Surrogate-model predictions

bulk 2H-MoS₂ (space group #194), Cu hopping between interstitial positions, +2 charge state; estimated HSE06; migration barrier 0.53 eV
ZrO2 (space group P21/c), Ti migration by the interstitial mechanism, monoclinic, charge +3; ML-estimated r2SCAN; migration barrier 2.41 eV
bulk 2H-WSe₂ (space group #194), Be hopping between interstitial positions, +2 charge state; ML-r2SCAN; migration barrier 0.74 eV
zinc blende GaAs (space group #216), diffusion of As-site Te via As vacancies, neutral; ML-HSE06; migration barrier 2.97 eV
GaN (space group P63mc), W migration by the interstitial mechanism, wurtzite, charge 0; ML-predicted HSE06; migration barrier 1.6 eV
rhombohedral TaLiO₃ (space group #161), Sb hopping between interstitial positions, +3 charge state; ML-estimated r2SCAN; migration barrier 1.79 eV
zinc blende ZnTe (space group #216), As hopping between interstitial positions, -1 charge state; ML-HSE06; migration barrier 0.57 eV
BeO (space group P63mc), Re migration by the vacancy mechanism, wurtzite, on Be's site, paired with a vacancy of Be, charge -1; surrogate HSE06; migration barrier 2.69 eV
anatase TiO₂ (space group #141), Ta hopping between interstitial positions, +5 charge state; ML-predicted HSE06; migration barrier 2.4 eV
HfO2 (space group Pca21), N migration by the interstitial mechanism, polar orthorhombic, charge -3; surrogate r2SCAN; migration barrier 1.33 eV
3C-SiC (space group #216), diffusion of C-site O via C vacancies, -1 charge state; ML-predicted r2SCAN; migration barrier 3.92 eV
hexagonal La₂O₃ (space group #164), S hopping between interstitial positions, neutral; ML-estimated HSE06; migration barrier 0.95 eV
zinc blende GaSb (space group #216), Mn hopping between interstitial positions, neutral; ML-HSE06; migration barrier 0.36 eV
rutile SnO₂ (space group #136), H hopping between interstitial positions, -1 charge state; estimated r2SCAN; migration barrier 0.67 eV
fluorite-type CaF₂ (space group #225), diffusion of F-site N via F vacancies, -1 charge state; ML-predicted r2SCAN; migration barrier 1.41 eV
zinc blende BAs (space group #216), Sr hopping between interstitial positions, +2 charge state; estimated HSE06; migration barrier 1.86 eV
rock salt TaC (space group #225), diffusion of Ta-site In via Ta vacancies; ML-predicted r2SCAN; migration barrier 5.05 eV
YF3 (space group Pnma), Ga migration by the interstitial mechanism, orthorhombic, charge -1; ML-predicted r2SCAN; migration barrier 0.78 eV
rock salt TiN (space group #225), diffusion of N-site Al via N vacancies; surrogate r2SCAN; migration barrier 4.08 eV
Al2O3 (space group C2/m), Zr migration by the interstitial mechanism, θ-phase, charge 0; surrogate r2SCAN; migration barrier 0.82 eV
wurtzite ZnO (space group #186), C hopping between interstitial positions, neutral; surrogate r2SCAN; migration barrier 1.51 eV
zinc blende ZnSe (space group #216), diffusion of Zn-site Ti via Zn vacancies, neutral; ML-predicted r2SCAN; migration barrier 1.55 eV
zinc blende AlAs (space group #216), Zr hopping between interstitial positions, +2 charge state; surrogate r2SCAN; migration barrier 1.75 eV
SiGe (space group F-43m), S migration by the interstitial mechanism, ordered zinc-blende, charge -2; ML-estimated HSE06; migration barrier 1.34 eV